compound; space group; case; method; result
Ga2Te3; Cc; -; ML-r2SCAN+rVV10 and r2SCAN; maximum energy harvesting figure of merit 0.13 GPa
Ga3CuO6; No. 53; neutral O vacancy; ML-r2SCANh; vacancy-induced Δμ_tot 0.006 μ_B